Estimates, from a fitted model

Columns: ML-estimated band gap [electron-volts]; ML-estimated low-frequency dielectric constant; ML-estimated formation enthalpy [eV/atom]
In6W0.9Te0.1O12, 3.42, 33, -1.9
Bi3SbS7, 1.29, 80, -0.30
CsGdNb2O7, 3.62, 52, -3.1
Ir0.4Rh0.6As3, 0.47, 23, -0.47
Cr0.92Cu0.08Si2, 0.47, 44, -0.26
Pr2Sn2S7, 1.46, 19, -1.4
Li0.03Ag0.97AlSe2, 2.64, 8, -0.74
Cu0.55Ga0.67Ge0.33S2, 2.45, 9, -0.69
Mn0.8In0.2PSe3, 2.04, 11, -0.46
Tm0.995Ho0.005AsO4, 5.77, 9, -2.7
Cd0.8Pt0.2AlCl4, 4.01, 5.0, -1.6
sodium tetrathiotantalate, 3.08, 10, -1.3
In2CuMnO6, 1.53, 22, -1.6
ScAlMgS4, 3.27, 12, -1.8
Sr0.02Ba0.98S, 3.78, 12, -2.4
LaO2 [No. 129], 4.36, 17, -3.3
Eu2CuSi6N10, 2.42, 11, -1.3
Ba2ZnP2O8 [No. 14], 6.13, 9, -3.0
In0.36Ga0.8As0.2P0.64, 1.40, 17, -0.39
LiBa4Bi5Se12, 0.84, 53, -1.1
Rb6NCl3, 1.77, 8, -1.3
MgSb2, 1.01, 20, -0.27
Na2GaInSe4, 2.62, 12, -1.0
Y2S2.97O0.03, 2.85, 15, -2.4